Machine-learning estimates, not calculations

* monoclinic HfO2 (space group P21/c), Ni interstitial paired with one Te atom in place of a host O atom at nearest-neighbour distance: ML-estimated HSE06 (remark: shallow levels aren't counted) +1/0 level, VBM-referenced 3.2 eV
* 3C-SiC (space group F-43m), Cu on C's site next to interstitial K: ML-predicted HSE06 (remark: shallow levels aren't counted) -1/-2 level, VBM-referenced 1.63 eV
* wurtzite GaN, Cl interstitial paired with a single Cl interstitial at nearest-neighbour distance: estimated HSE06 (remark: shallow levels aren't counted) ε(-1/-2) − E_V 3.12 eV
* sapphire (Al2O3), Li_Al-Na_Al pair: ML-estimated HSE06 (remark: shallow levels aren't counted) E(+2/+1) − E_VBM 0.3 eV